Approximate values: calculated results with some random noise added.

Question: For a Σ27(115) grain boundary in Cu with Si at interstitial site 1, what is the E$_{seg}$ per defect in approximate r²SCAN (Ansatz, relaxing)? Answer: about 0.46 eV.
Approximate LDA (VASP, mesh ang: 32) E$_{seg}$ per defect for Co Σ11(113) GB + P_Co at the loose site: about 0.06 eV.
For a (10$\bar{1}$1) GB in Ru with C inserted in interstice 3, approximate r²SCAN (Ansatz, on a learned potential's structure, mesh ang: 32) gives the E$_{seg}$ per defect as -0.36 eV.
The approximate LDA (VASP, mesh ang: 32) functional places the E$_{seg}$ per defect for Co Σ11(113) GB + P_Co at the loose site at about -0.3 eV.
The approximate LDA (VASP, on a learned potential's structure, mesh ang: 32) number for the E$_{seg}$ per defect of the Rh Σ27(115) GB with S segregated to the large-volume substitutional site is about -1.02 eV.
In this work, the E$_{seg}$ per defect for a Σ3 twist (110) grain boundary in Mo with O for its roomy atom at the approximate r²SCAN (Ansatz, on a learned potential's structure, mesh ang: 32) level is about -0.69 eV.
Turning to the O-doped Mo Σ3(111) GB (substitution at the open site, 2-fold cell), the approximate r²SCAN (VASP, on a learned potential's structure, cutoff ev: 450, mesh ang: 32, semicore: True) E$_{seg}$ per defect amounts to -2.07 eV.
Method: approximate r²SCAN; property: E$_{seg}$ per defect; structure: a Σ3(112) grain boundary in Mo with O in hole 1 and S for its tight atom; value: about -1.87 eV.
Result for a Σ7(111) twist GB in iridium containing substitutional chlorine at the expanded site, approximate r²SCAN level, E$_{seg}$ per defect: -1.52 eV.
Our approximate r²SCAN (Ansatz, on a learned potential's structure, mesh ang: 24) estimate of the E$_{seg}$ per defect for the S-doped Cu Σ3(112) GB (substitution at the open site, 2-fold cell) is about -0.23 eV.
Here the E$_{seg}$ per defect for a (10$\bar{1}$2) GB in Ru with interstitial C at site 3 and S substituting for Ru at the compressed site is given by approximate HSE06 (Ansatz, on a learned potential's structure, mesh ang: 24) as about -1.4 eV.
If you need the E$_{seg}$ per defect for a (10-11) grain boundary in Ru with C in hole 1, in a 3-fold cell, approximate r²SCAN gives about -0.4 eV.
In approximate r²SCAN, the E$_{seg}$ per defect associated with a Σ27(115) grain boundary in Rh with B in hole 1 is about -1.3 eV.
For a Σ11(113) grain boundary in Cu with C in hole 1, in a 2-fold cell, the E$_{seg}$ per defect expected from approximate r²SCAN (VASP, on a learned potential's structure, mesh ang: 32) is -0.71 eV.
In the case of the S-doped Cu Σ5(210) GB (tight-site substitution, 2× cell), the E$_{seg}$ per defect from approximate r²SCAN (VASP, on a learned potential's structure, cutoff ev: 450, grain ang: 13.5, mesh ang: 32, relaxed ang: 9.5) is -1.30 eV.
The short answer is that the approximate HSE06 (VASP, on a learned potential's structure, coarse mesh) E$_{seg}$ per defect for the Σ13(510) boundary of W with P occupying interstitial position 3 is about -2.46 eV.
